Machine-learning estimates, not calculations

[estimated HSE] corundum Al2O3 (R-3c), Ba interstitial migration, q=+2: migration barrier = 3.32 eV
[estimated r²SCAN] tetragonal ZrO2 (P4_2/nmc), Ru interstitial migration, q=+4: migration barrier = 2.71 eV